Rough figures, taken from calculations and perturbed at random.

In the approximate r2SCAN meta-GGA description of Be_Ge or Be_Si at the interface between Si and the Si0.75Ge0.25(001) substrate (0.83×10¹⁴/cm²) (remark: the alloy is an ordered stand-in), the segregation energy from bulk Si is about -0.26 eV.
When the fluorine interstitial at the interface between In0.25Ga0.75N and the GaN(0001) substrate (2.85×10¹⁴/cm²) is treated with approximate r2SCAN meta-GGA, the dopant energy in bulk In0.25Ga0.75N relative to bulk GaN is -0.83 eV.
Within the approximate HSE06 hybrid DFT approximation, the E_bind for neutral defects (> 0 is attractive) for the (N(O) + F(O)) complex in monoclinic ZrO2 (P21/c) takes the value 4.00 eV.
Within approximate PBE0, the (+/0) charge transition level above the VBM for the (O(N) + C(N)) complex in wurtzite AlN (P63mc) comes to 1.17 eV.
